Machine-learning estimates, not calculations

ML-r2SCAN+rVV10 predicts that YMg (110)/palladium diantimonide (110) has an interface separation energy of 2.7 J m-2.

ML-r2SCAN+rVV10 predicts that Fdd2 Ba3P4(010) on Fm-3m BaO(100) has an interface separation energy of 0.5 J m-2.

ML-r2SCAN+rVV10 gives Fd-3m NdPt2(110) on P6/mmm NbAu2(10-10) an interface separation energy of 4.1 J m-2.

ML-r2SCAN+rVV10 predicts that diplatinum silicide (100)/Bi2TeO6 (010) (remark: this method failed a lab check: work of separation) has an interface separation energy of 1.6 J m-2.

ML-r2SCAN+rVV10 gives ZrW2 (110)/yttrium fluoride (010) (remark: this method failed a lab check: work of separation) an interface separation energy of 1 J m-2.

ML-r2SCAN+rVV10 predicts that PdHg (101)/hafnium diselenide (0001) (remark: this method failed a lab check: work of separation) has an interface separation energy of 0.5 J m-2.

ML-r2SCAN+rVV10 predicts that hexagonal niobium nitride (10-10)/hexagonal lanthanum (0001) has an interface separation energy of 2.7 J m-2.

ML-r2SCAN+rVV10 predicts that Fm-3m ScB12(110) on Fm-3m Mg2Si(110) (remark: this method failed a lab check: work of separation) has an interface separation energy of 2.5 J m-2.

ML-r2SCAN+rVV10 gives ruthenium (0001)/Te2SO7 (110) (remark: this method failed a lab check: work of separation) an interface separation energy of 1.3 J m-2.

ML-r2SCAN+rVV10 predicts that Cmcm CaSO4(100) on P42/mnm ZnF2(110) has an interface separation energy of 0.5 J m-2.

ML-r2SCAN+rVV10 gives DyNiSb (110)/Ca2PI (10-14) an interface separation energy of 0.8 J m-2.

ML-r2SCAN+rVV10 gives the copper (111)–Mg-terminated potassium magnesium fluoride (001) interface (remark: this method failed a lab check: a work of adhesion's change between two substrates) a work of interfacial separation per unit area of 0.5 J m-2.

ML-r2SCAN+rVV10 gives the thallium (0001)–potassium magnesium fluoride (110) interface (remark: this method failed a lab check: a work of adhesion's change between two substrates) a work of interfacial separation per unit area of 0.3 J m-2.

ML-r2SCAN+rVV10 gives chromium aluminum carbide (0001)/zirconium dodecaboride (111) an interface separation energy of 6.4 J m-2.

ML-r2SCAN+rVV10 gives Pmmn Ag3Sn(100) on R-3m KErTe2(11-20) (remark: this method failed a lab check: work of separation) an interface separation energy of 0.7 J m-2.

ML-r2SCAN+rVV10 predicts that hafnium ditelluride (0001)/YCu5 (10-10) has an interface separation energy of 1.3 J m-2.

ML-r2SCAN+rVV10 predicts that tantalum nitride (11-20) [P-62m]/SrTl (100) has an interface separation energy of 2.7 J m-2.

ML-r2SCAN+rVV10 predicts that magnesium diboride (10-11)/sodium chloride (110) (remark: this method failed a lab check: work of separation) has an interface separation energy of 0.5 J m-2.

ML-r2SCAN+rVV10 predicts that ZrW2 (110)/bismuth oxide (010) (remark: this method failed a lab check: work of separation) has an interface separation energy of 2.3 J m-2.

ML-r2SCAN+rVV10 gives LaRu2 (110)/platinum (110) an interface separation energy of 5.1 J m-2.

ML-r2SCAN+rVV10 predicts that F-43m InSb(100) on Fm-3m BaS(100) has an interface separation energy of 0.6 J m-2.

ML-r2SCAN+rVV10 gives LaCd (110)/Nb2Se3 (10-1) an interface separation energy of 1.6 J m-2.

ML-r2SCAN+rVV10 gives Ca(001) on B-ended MoB2(0001) (rhombohedral MoB2 structure) (remark: this method has passed no lab check, and failed one on pairs that react) a work of interfacial separation per unit area of 3 J m-2.

ML-r2SCAN+rVV10 predicts that chromium tribromide (0001)/magnesium stannide (111) has an interface separation energy of 0.3 J m-2.

ML-r2SCAN+rVV10 gives Cu6Sn5 (001)/tellurium (10-10) (remark: this method failed a lab check: work of separation) an interface separation energy of 1 J m-2.

ML-r2SCAN+rVV10 gives the hafnium (0001)–tungsten disilicide (001) interface (remark: this method has passed no lab check, and failed one on pairs that react) a work of interfacial separation per unit area of 4.3 J m-2.

ML-r2SCAN+rVV10 predicts that LaMg (100)/titanium trialuminide (001) has an interface separation energy of 2.5 J m-2.

ML-r2SCAN+rVV10 gives HfMo2 (110)/zinc hexafluorostannate (01-12) (remark: this method failed a lab check: work of separation) an interface separation energy of 2.9 J m-2.

ML-r2SCAN+rVV10 gives AuSn (10-10)/hexagonal silicon nitride (11-20) (remark: this method failed a lab check: work of separation) an interface separation energy of 1.9 J m-2.

ML-r2SCAN+rVV10 gives Co2MnSi (111)/strontium fluoride (111) (remark: this method failed a lab check: work of separation) an interface separation energy of 1.1 J m-2.

ML-r2SCAN+rVV10 predicts that F-43m GaAs(110) on P41212 SiO2(100) has an interface separation energy of 1.4 J m-2.

ML-r2SCAN+rVV10 gives TbZn (100)/indium (101) an interface separation energy of 2.1 J m-2.